Q: What does ML-DFT (r2SCAN) give for BrMn2P2 (space group I4/mmm)?
A: The mean linear CTE at 300 K is 18.1 10⁻⁶/K.

Q: What does ML-r²SCAN, quasi-harmonic to first order give for Ni4YAs2 (space group P42/mnm)?
A: The average linear CTE at 300 K (r2SCAN) is 12.4 10⁻⁶/K.

Q: What does ML-DFT (r2SCAN) give for Zn6PdSr (space group P4/mmm)?
A: The mean linear CTE at 300 K is 19.0 10⁻⁶/K.

Task: estimate the ML-r²SCAN, quasi-harmonic to first order result for IrNiFeMo (space group I-4m2).
Answer: average linear CTE at 300 K (r2SCAN) 8.4 10⁻⁶/K

Task: estimate the ML-r²SCAN, quasi-harmonic to first order result for W3Mo2Fe5Mn10O30 (space group P-3).
Answer: average linear CTE at 300 K (r2SCAN) 8.0 10⁻⁶/K

Task: estimate the ML-r²SCAN+rVV10 result for In7TbNa7Se16 (space group I-4m2).
Answer: mean linear CTE at 300 K 17.3 10⁻⁶/K

Task: estimate the ML-r²SCAN, quasi-harmonic to first order result for TlRaO3 (space group Imma).
Answer: average linear CTE at 300 K (r2SCAN) 16.1 10⁻⁶/K

Q: What does ML-DFT (r2SCAN) give for C12H11Br4NO2 (space group P21)?
A: The mean linear CTE at 300 K is 23.3 10⁻⁶/K.

Task: estimate the ML-DFT (r2SCAN) result for RhMn3 (space group P-4m2).
Answer: mean linear CTE at 300 K 12.5 10⁻⁶/K

Task: estimate the ML-DFT (r2SCAN) result for FeSrO2 (space group Cmcm).
Answer: mean linear CTE at 300 K 11.3 10⁻⁶/K

Q: What does ML-r²SCAN, quasi-harmonic to first order give for Bi2Sc3Ca (space group P-1)?
A: The average linear CTE at 300 K (r2SCAN) is 13.8 10⁻⁶/K.

Q: What does ML-DFT (r2SCAN) give for Co3Fe (space group Pm-3m)?
A: The mean linear CTE at 300 K is 10.9 10⁻⁶/K.

Q: What does ML-r²SCAN, quasi-harmonic to first order give for AlPo (space group P63/mmc)?
A: The average linear CTE at 300 K (r2SCAN) is 10.6 10⁻⁶/K.

Task: estimate the ML-DFT (r2SCAN) result for Cu2PbO4 (space group I41/a).
Answer: mean linear CTE at 300 K 9.5 10⁻⁶/K

Task: estimate the ML-r²SCAN+rVV10, quasi-harmonic to first order result for Cd3HgS4 (space group P-43m).
Answer: average linear CTE at 300 K (r2SCAN) 3.1 10⁻⁶/K

Task: estimate the ML-r²SCAN+rVV10, quasi-harmonic to first order result for Sb (space group Fmmm).
Answer: average linear CTE at 300 K (r2SCAN) 16.5 10⁻⁶/K